Output of a DFT surrogate for materials that may not exist (not calculations)

We ran ML-r2SCAN+U on MoNb$_2$HfO$_6$ (space group R3) and found that its rigidity modulus is 71 GPa.

When amorphous Ti$_{0.13}$Sb$_{0.49}$Te$_{0.38}$ is calculated with ML-r2SCAN with HSE06's shift (remark: a learned potential made the glass; this method failed a lab check), the predicted E$_{Tauc}$ is 0.62 eV.